Rough figures, taken from calculations and perturbed at random.

If approximate hybrid DFT (HSE06) is used for Sc migration by the vacancy mechanism in GaSb (F-43m, zinc-blende, on Ga's site, paired with a vacancy of Ga, charge -3), the resulting energy of the highest saddle point for an impurity jump is 0.9 eV.
What does approximate hybrid DFT (HSE06) give for the energy of the highest saddle point for an impurity jump of Y-vacancy-assisted migration of Y-site Al in bixbyite Y2O3 (q=-3)? about 1.98 eV.
Within approximate DFT (r2SCAN), the energy of the highest saddle point for an impurity jump for Mo-vacancy-assisted migration of Mo-site Ru in bcc Mo comes to 1.08 eV.
The approximate hybrid DFT (HSE06) number for the energy of the highest saddle point for an impurity jump of Al-vacancy-assisted migration of Al-site In in wurtzite AlN (q=-3) is about 0.8 eV.
Our approximate hybrid DFT (HSE06) estimate of the energy of the highest saddle point for an impurity jump for Ga-vacancy-assisted migration of Ga-site Sc in wurtzite GaN (q=-3) is about 1.73 eV.
For Ga-vacancy-assisted migration of Ga-site Mg in zinc-blende GaAs (q=-4) (remark: The guest and the vacancy have formal charges of one sign, so they may repel, and be kept together only by the definition; In r2SCAN a form with the empty site further from the guest, or the host further rearranged, lies up to 0.2 eV below the lowest compact form; The r2SCAN search in 216 sites also met a path whose top is at only about 1.8 eV), the energy of the highest saddle point for an impurity jump at the approximate DFT (r2SCAN) level of theory is 1.22 eV.
For Cl migration by the vacancy mechanism in Y2O3 (Ia-3, bixbyite, on O's site, paired with a vacancy of O, charge +1) (remark: At the highest saddle the closed shell isn't the lowest electronic state; If the spin changes on the way, to 2 unpaired electrons, the barrier in r2SCAN could be as low as 2.29 eV), the energy of the highest saddle point for an impurity jump at the approximate DFT (r2SCAN) level of theory is about 1.8 eV.
Based on approximate DFT (r2SCAN), the energy of the highest saddle point for an impurity jump for O-vacancy-assisted migration of O-site S in tetragonal SnO (q=+2) is estimated at about 0.0 eV.
Method: approximate hybrid DFT (HSE06); property: energy of the highest saddle point for an impurity jump; structure: As-vacancy-assisted migration of As-site Sb in zinc-blende AlAs (q=+1) (remark: The lowest form's or the saddle's largest moves, in the smaller cell and then in HSE06, add up to over 0.8 Å, so HSE06's value is less sure); value: about 2.52 eV.
Checked the approximate DFT (r2SCAN) energy of the highest saddle point for an impurity jump for S-vacancy-assisted migration of S-site Cl in bulk 2H-WS2 (q=+1) (remark: At the highest saddle the closed shell isn't the lowest electronic state) and got 3.2 eV.
The approximate DFT (r2SCAN) data give the energy of the highest saddle point for an impurity jump for Y migration by the vacancy mechanism in TiO2 (I41/amd, anatase, on Ti's site, paired with a vacancy of Ti, charge -5) (remark: The guest and the vacancy have formal charges of one sign, so they may repel, and be kept together only by the definition) as 2.1 eV.
Within the approximate hybrid DFT (HSE06) approximation, the energy of the highest saddle point for an impurity jump for O-vacancy-assisted migration of O-site N in monoclinic HfO2 (q=+1) takes the value about 2.61 eV.
The energy of the highest saddle point for an impurity jump for Ge-vacancy-assisted migration of Ge-site Ga in rutile GeO2 (q=-5) (remark: The guest and the vacancy have formal charges of one sign, so they may repel, and be kept together only by the definition), according to approximate hybrid DFT (HSE06), is 1.73 eV.
The approximate DFT (r2SCAN) energy of the highest saddle point for an impurity jump for Ti-vacancy-assisted migration of Ti-site Al in rock-salt TiN (remark: The lowest form has the vacancy as far from the guest as the definition allows, so they may repel, and be kept together only by the definition) is 1.9 eV.
Modelling As-vacancy-assisted migration of As-site Te in zinc-blende BAs (q=-2) (remark: In r2SCAN the search met a form with two or more host atoms on other elements' sites, 8.0 eV under the path's top; The r2SCAN search in 64 sites also met a path whose top is at only about 7.8 eV; The program warned of excitonic_instability at the lowest form or on the highest hop, so an electronic state may not be the lowest) with approximate DFT (r2SCAN), one finds that the energy of the highest saddle point for an impurity jump is about 6.9 eV.
If you need the energy of the highest saddle point for an impurity jump for Ru-vacancy-assisted migration of Ru-site Mg in hcp Ru, approximate DFT (r2SCAN) gives 0.93 eV.
